{"formula": "rhombohedral Br3Cl9Hf2Na4", "sg": "R-3, #148", "xc": "ML-r2SCAN+rVV10 shifted to the HSE06 gap", "predicted excess of the optical onset over the energy gap [eV]": 0.06}
{"formula": "AlZrF7", "sg": "P21/c", "xc": "ML-r2SCAN shifted to the HSE06 gap", "predicted excess of the optical onset over the energy gap [eV]": 0.12}
{"formula": "CdIn2S4", "sg": "R3m", "xc": "ML-r2SCAN+rVV10 shifted to the HSE06 gap", "predicted excess of the optical onset over the energy gap [eV]": 0.32}
{"formula": "orthorhombic CuGeRhS4", "sg": "Imma, #74", "xc": "ML-r2SCAN shifted to the HSE06 gap", "predicted excess of the optical onset over the energy gap [eV]": 0.17}